{"compound": "cubic PtAgGe", "space_group": "No. 216", "method": "ML-r2SCAN+rVV10", "predicted band gap [eV]": 0.00}
{"compound": "orthorhombic Rb4Y3Sc9Pd7O21", "space_group": "No. 59", "method": "ML-r2SCAN", "predicted band gap [eV]": 0.00}
{"compound": "R-3m PtCoO2(0001) on Pna21 MgGeN2(100)", "method": "ML-r2SCAN+rVV10", "remark": "this method failed a lab check", "work of separation (WoS) [J/m2]": 3.95}
{"compound": "Cu3Au-type PaIr3", "system": "Ir–Pa antisite pair, charge: 0", "method": "ML-r2SCAN", "close anti-site pair energy [eV]": 4.75}